Surrogate-model predictions

Pnma Ni3B(010) on I4/mcm Fe2B(101) was studied in ML-estimated r²SCAN+rVV10, where its interfacial work of separation equals 4.68 J/m2.

Within ML-estimated r²SCAN+rVV10, Pb (001)/Ca-terminated CaZrO3 (010) (remark: this method failed a lab check: a work of adhesion's change between two substrates) is found to have an interfacial work of separation of 0.55 J/m2.

Within ML-estimated r²SCAN+rVV10, Pm-3m ScRh3(111) on P63/mmc Mg(0001) is found to have an interfacial work of separation of 2.76 J/m2.

Within ML-estimated r²SCAN+rVV10, orthorhombic FeAl3Si2 (110)/trigonal CaMg2N2 (0001) (remark: this method failed a lab check: work of separation) is found to have an interfacial work of separation of 1.32 J/m2.

antifluorite Ir2P (111)/orthorhombic GeSe (100) was studied in ML-estimated r²SCAN+rVV10 (remark: this method failed a lab check: work of separation), where its interfacial work of separation equals 1.57 J/m2.

Within ML-estimated r²SCAN+rVV10, hexagonal MnSb (10-11)/B3 BeTe (110) (remark: this method failed a lab check: work of separation) is found to have an interfacial work of separation of 0.75 J/m2.

Within ML-estimated r²SCAN+rVV10, P63/mmc Ti(10-11) on Cmcm TlI(111) (remark: this method failed a lab check: work of separation) is found to have an interfacial work of separation of 1.52 J/m2.

Within ML-estimated r²SCAN+rVV10, orthorhombic ScGe2 (010)/cubic HfRu (110) is found to have an interfacial work of separation of 3.76 J/m2.

P-6m2 MoP(0001) on R-3m KNdS2(0001) was studied in ML-estimated r²SCAN+rVV10 (remark: this method failed a lab check: work of separation), where its interfacial work of separation equals 0.57 J/m2.

CuAu (101)/PdCoO2 (01−11) was studied in ML-estimated r²SCAN+rVV10 (remark: this method has passed no lab check, and failed one on pairs that react), where its interfacial work of separation equals 1.77 J/m2.

Within ML-estimated r²SCAN+rVV10, P-3m1 Ta2C(0001) on P63/mmc Ti3Al(0001) is found to have an interfacial work of separation of 4.8 J/m2.

monoclinic Ta6S (100)/monoclinic SrSiO3 (11-1) was studied in ML-estimated r²SCAN+rVV10 (remark: this method failed a lab check: work of separation), where its interfacial work of separation equals 1 J/m2.